Estimates from a network trained on simulations for known or invented materials.

Calculations on As3CuRhO6 (No. 15) (at 300 K) with ML-r2SCAN yield an isotopically pure lattice thermal conductivity of 3.5 W/mK.